Estimates, from a fitted model

For each compound: ML-estimated atomic volume [Å³/atom]; ML-estimated formation enthalpy [eV/atom]; ML-estimated modulus of rigidity [GPa]; ML-estimated coefficient of thermal conductivity [W/(m K)]
Er7I12OTi2 | 33, -1.53, 13.9, 0.67
SrLi$_{4}$CaSi$_{5}$O$_{14}$ | 11.7, -3.09, 47.7, 1.91
Zr$_{4}$CoH$_{5}$N$_{9}$ | 10.3, -0.91, 59, 4.12
Ba$_{3}$Co$_{2}$Br$_{2}$O$_{5}$ | 19.6, -2.26, 25.6, 1.64
BaDy$_{2}$ZnS$_{5}$ | 23, -2.11, 35.9, 1.06
Li$_{2}$ZnH$_{12}$Se$_{2}$O$_{14}$ (P2$_{1}$/c) | 9.7, -1.20, 14.2, 1.03
Ba$_{2}$AuC$_{2}$O$_{6}$F$_{3}$ | 14.7, -2.28, 19.7, 1.41
NiCuGe | 12.4, -0.19, 53, 33.7
Na$_{3}$BH$_{6}$ | 11.6, -0.30, 12.0, 2.43
Ho$_{4}$MgRh$_{2}$Ge$_{4}$ | 19.8, -0.93, 58, 6.0
Rb$_{2}$EuSiTe$_{5}$ | 37, -1.01, 8.9, 0.61
NiPb | 18.4, -0.04, 37.3, 38.8
Sr2AlSbO6 | 11.7, -2.91, 108, 5.3
Na₀.₉₄K₀.₀₆CuCO₃F | 11.5, -1.73, 27.7, 2.50
HgV$_{2}$(PO$_{5}$)$_{2}$ | 11.9, -2.27, 49.2, 2.07
SnTl4Se4 | 30, -0.41, 8.2, 0.281
C$_{8}$H$_{7}$NO | 9.6, -0.06, 5.1, 3.07
NbBi$_{4}$Fe$_{2}$ReO$_{14}$ | 13.7, -1.71, 37.4, 1.20
HoHgPt (Pnma) | 21, -0.86, 35.4, 19.1
Ir$_{3}$B | 12.3, -0.18, 119, 17.3
Si6AsP3H18Se6O6 | 15.7, -0.71, 8.1, 1.41
FeZn$_{2}$ZrH$_{2}$O$_{6}$ | 10.9, -2.02, 38.6, 1.98
CuH$_{9}$C$_{3}$Br$_{2}$NO$_{2}$ | 11.3, -0.43, 7.4, 1.29
Au4F7 | 15.3, -0.89, 13.9, 1.80
EuY$_{2}$BeO$_{5}$ | 12.3, -3.61, 75, 2.91
K6Pt3Cl10 | 29, -1.58, 8.3, 1.06
LiAlS2 | 19.7, -1.50, 23.4, 10.4
Te$_{3}$Sb$_{2}$S$_{3}$F$_{12}$ | 19.7, -1.65, 8.9, 0.83
Tm$_{3}$CN (Pm$\bar{3}$m) | 17.4, -1.13, 86, 14.0
RbCu$_{4}$B$_{3}$O$_{9}$ | 12.0, -1.75, 30.1, 3.33
YIn$_{5}$Pd | 23, -0.52, 32.6, 42.0
Ca$_{10}$V$_{10}$O | 25, -0.08, 20.2, 9.6